Surrogate-model predictions

According to ML-estimated r²SCAN+rVV10, Co(0001) on top of orthorhombic perovskite-structured LaGaO3(100) (remark: this method failed a lab check: a work of adhesion's change between two substrates) has an ideal work of separation of 1.6 J/m^2. According to ML-estimated r²SCAN+rVV10, P-31c Ti3O(10-11) on Fd-3m HfW2(110) has an ideal work of separation of 4.87 J/m^2. According to ML-estimated r²SCAN+rVV10, a monoclinic ScAl3N4(010) [wurtzite (11-20)]/tetragonal MnF2(101) stack has an ideal work of separation of 2.15 J/m^2. According to ML-estimated r²SCAN+rVV10, P63/mmc NiSb(10-11) on Pa-3 PdAs2(100) has an ideal work of separation of 1.97 J/m^2. At the ML-estimated r²SCAN+rVV10 level, Al3Sc(111) on top of TiAl-terminated antiperovskite-structured Ti3AlN(001) (remark: this method has passed no lab check, and failed one on pairs that react) shows an ideal work of separation of 2.51 J/m^2. At the ML-estimated r²SCAN+rVV10 level, Pnma Ir2Si(001) on I4/mcm Zr2Si(101) shows an ideal work of separation of 4.7 J/m^2. At the ML-estimated r²SCAN+rVV10 level, C2/m TaSb2(001) on P-3m1 Hf2N2S(01-11) (remark: this method failed a lab check: work of separation) shows an ideal work of separation of 1.84 J/m^2. At the ML-estimated r²SCAN+rVV10 level, a β′-TaRu(101)/monoclinic TaSb2(001) stack shows an ideal work of separation of 3.76 J/m^2. At the ML-estimated r²SCAN+rVV10 level, Pna21 CdP2(100) on Fm-3m CaO(100) shows an ideal work of separation of 0.56 J/m^2. According to ML-estimated r²SCAN+rVV10, P63/mmc Ti2AlN(10-10) on I4/mmm HfH2(112) has an ideal work of separation of 1.7 J/m^2. At the ML-estimated r²SCAN+rVV10 level, Pnma PtGe(101) on P63/mmc MoTe2(0001) (remark: this method failed a lab check: work of separation) shows an ideal work of separation of 0.71 J/m^2. According to ML-estimated r²SCAN+rVV10, Al(111) on top of Sr-terminated orthorhombic perovskite-structured SrHfO3(010) (remark: this method failed a lab check: a work of adhesion's change between two substrates) has an ideal work of separation of 1.11 J/m^2.